Machine-learning estimates, not calculations

Q: What does surrogate r²SCAN+rVV10 give for tetragonal TaO2(100) grown on bcc Li(110)?
A: The ideal work of separation (W_sep) is 1.4 J/m^2.